Neural-network predictions (not calculations).

ML-r²SCAN run on tetragonal ZrPd4Hg2Ga (P4/mmm) finished: R at λ = 450 nm = 52.4 %